Machine-learning estimates, not calculations

{"formula": "GeO2", "case": "0 state of B atom at an interstitial site, α-quartz", "xc": "ML-r2SCAN", "long-range migration barrier [eV]": 1.99}
{"formula": "zinc-blende BAs", "case": "Mn interstitial carrying total charge -1", "xc": "estimated r2SCAN", "migration energy [eV]": 1.87}
{"formula": "monoclinic HfO2", "case": "interstitial N atoms carrying total charge -3", "xc": "surrogate r2SCAN", "energy barrier for diffusion (excluding formation) [eV]": 2.35}
{"formula": "SiC", "case": "N_Si-V_Si pair with charge +3, 4H", "xc": "ML-r2SCAN", "migration enthalpy [eV]": 6.53}
{"formula": "Ga2O3", "case": "W in interstitial configuration carrying total charge +3, β-phase", "xc": "surrogate r2SCAN", "migration energy [eV]": 1.39}
{"formula": "InGaAs2", "sg": "P-4m2", "case": "interstitial Hf atom in charge state +1, ordered zinc-blende", "xc": "ML-estimated r2SCAN", "migration enthalpy [eV]": 1.19}
{"formula": "ZnSe", "case": "Hf on interstitial sites carrying total charge +2, zinc-blende", "xc": "estimated r2SCAN", "activation energy for migration [eV]": 1.38}
{"formula": "ZrO2", "case": "mobile interstitial Si carrying total charge 0, monoclinic", "xc": "surrogate r2SCAN", "hopping barrier for long-range diffusion [eV]": 2.26}
{"formula": "SnO2", "sg": "P42/mnm", "case": "Pt interstitial carrying total charge +1, rutile", "xc": "ML-estimated r2SCAN", "hopping barrier for long-range diffusion [eV]": 0.65}
{"formula": "BN", "sg": "P63/mmc", "case": "+2 state of Pd in interstitial configuration, hexagonal", "xc": "estimated r2SCAN", "migration barrier [eV]": 0.4}
{"formula": "BeO", "sg": "P63mc", "case": "Sc migration by the vacancy mechanism, wurtzite, on Be's site, paired with a vacancy of Be, charge -1", "xc": "ML-estimated r2SCAN", "activation energy for migration [eV]": 2.3}
{"formula": "In2O3", "sg": "Ia-3", "case": "Ni interstitial with charge +1, bixbyite", "xc": "ML-estimated r2SCAN", "migration barrier [eV]": 0.67}